Output of a DFT surrogate for real and hypothetical materials (not simulated directly):

compound	symmetry	method	Abbe number Vd
FrCuAl(PO4)2	P2_1/c, no. 14	ML-r²SCAN shifted to the HSE06 gap	49.1
SrGa2Te4	Cccm, no. 66	ML-r²SCAN shifted to the HSE06 gap	9.2
lanthanum zirconate	P2_1, no. 4	ML-r²SCAN shifted to the HSE06 gap	40.0
ZnCrP2O7	P1, no. 1	ML-r²SCAN+U shifted to the HSE06 gap	63